Learned estimates of DFT results:

- AgSn₂TeO₃ in R3̄m, rhombohedral: ML-DFT-HSE06 predicted electronic band gap 0.0 eV
- amorphous 56.1SiO₂·23La₂O₃·14.4Nb₂O₅·6.5Bi₂O₃: ML-DFT-r2SCAN (remark: a learned potential made the glass) low-frequency dielectric constant 15
- HfMo₂O₈ (hafnium molybdate) in C2/m, monoclinic, V_{Mo}⁰ defect, Mo-rich: ML-r²SCAN+rVV10 E_f 12.0 eV
- Pnma GeSe(100) on C2/m MnPS3(001): ML-r²SCAN+rVV10 with HSE06 band edges VBO (GeSe − MnPS₃) 1.8 eV
- GdGaO₃ (gadolinium orthogallate) in P6₃cm, hexagonal, (101̄0) surface, from the bulk band edges: ML-DFT-r2SCAN ionization potential 5.7 eV
- In0.5625Al0.4375As0.5Sb0.5/InAs on GaAs(001): ML-HSE06 + SOC (remark: this method failed a lab check) VBO (In₀.₅₆₂₅Al₀.₄₃₇₅As₀.₅Sb₀.₅ − InAs) 0.3 eV
- β-Al0.75Ga1.25O3/β-Al1.5Ga0.5O3 on β-Ga2O3(001): an ML model of a dielectric-dependent hybrid + SOC (remark: this method failed a lab check) CBO (β-Al₁.₅Ga₀.₅O₃ − β-Al₀.₇₅Ga₁.₂₅O₃) 0.6 eV
- amorphous 87TiO₂·10.2La₂O₃·2.8In₂O₃: ML-r²SCAN+rVV10 (remark: a learned potential made the glass) density (d) 4.6 g cm⁻³
- ordered CdTe₀.₂₅Se₀.₇₅ in P4̄3m, cubic, Cd_Te + Te_Cd antisite pair, charge: 0: ML-r²SCAN+rVV10 swap energy ΔE_swap for two nearby atoms 4.6 eV
- Cs₆Na₃F₂ in P4/mbm, tetragonal: ML-r²SCAN+rVV10 ΔHf -1.0 eV/atom
- ReAu11Bi6Sb12Zn6 in P-3, (0001) surface: ML-RPBE DFT-RPBE adsorption energy E_ads of O 1.0 eV
- amorphous Si₅₉Te₂₉Se₁₂: ML-r²SCAN with HSE06's shift (remark: a learned potential made the glass; this method failed a lab check) predicted Eg (Tauc) 1.2 eV